Neural-network predictions for possibly hypothetical materials

TaSr2N3 [Cmce, No. 64] was studied in ML-r2SCAN, where its formation energy per atom equals -1.37 eV/atom. Rh2Sn9Fe7 [Cmce, No. 64] was studied in ML-r2SCAN, where its formation energy per atom equals 0.00 eV/atom.